Formula	Space group	Case	Theory	Migration energy [eV]
Zn$_2$W$_3$O$_8$ (zinc tungsten oxide)	R$\bar{3}$m	W$_\text{i}$ migration, ion charge: 1, path: the easiest	ML-r2SCAN on a learned potential's paths	1.5
ZnBe$_2$Se$_3$ (zinc beryllium selenide)	Imm2	Se$_\text{i}$ migration, path: the easiest	ML-r2SCAN+rVV10 on a learned potential's paths	0.2
YSb$_3$Te$_3$S$_3$	P2/c	Y$_\text{i}$ migration, ion charge: 3, path: the easiest	ML-HSE06 on a learned potential's paths	1.2
AgHg$_2$GaO$_4$ (silver mercury gallium oxide)	Pmn2$_1$	silver vacancy diffusion, ion charge: 1, path: the easiest	ML-HSE06 on a learned potential's paths	0.6